Estimates, from a fitted model

In the case of RbNdZnTe<sub>3</sub>, the room-temperature ML-estimated electron affinity E_A is 1.93 electron volts.